Estimated by a model fitted to DFT

- Fm-3m Cu(110) on I-42d SiO2(110): surrogate r2SCAN+rVV10 (remark: this method failed a lab check: work of separation) work of separation 1.5 J/m²
- tetragonal Ti5Si4(001)/tetragonal NbAs(001) junction: surrogate r2SCAN+rVV10 work of separation 4.4 J/m²